Surrogate-model predictions

crystal & functional & remark & ideal work of separation (W$_{sep}$) [J m⁻²] \\
\hline
film of tetragonal Mo$_{5}$Ge$_{3}$(101) on trigonal ZrS$_{2}$(0001) & surrogate r2SCAN+rVV10 & this method failed a lab check: work of separation & 1.4 \\
film of β-BaO$_{2}$H$_{2}$(001) on rhombohedral RbDyS$_{2}$(0001) & surrogate r2SCAN+rVV10 & - & 0.6 \\
P63/m Nb3Se4(10-10) on P21/m NbSe3(001) & surrogate r2SCAN+rVV10 & - & 1.4 \\
film of bcc Nb(111) on orthorhombic Ir$_{2}$Si(001) & surrogate r2SCAN+rVV10 & - & 5.3 \\